Estimated by a model fitted to DFT

- alpha-quartz SiO2 (space group P3221), substitutional Be on the Si site directly beside Sr on the Si sublattice: ML-predicted HSE06 pair binding energy (Be_Si(0) + Sr_Si(0) → Be_Si–Sr_Si(0)) 3.61 eV
- wurtzite AlN, Zn-on-Al substitution and Y occupying one Al site on neighbouring sites: ML-predicted HSE06 energy lowering upon pairing, Y_Al(0) + Zn_Al(-1) → Y_Al–Zn_Al(-1) 0.05 eV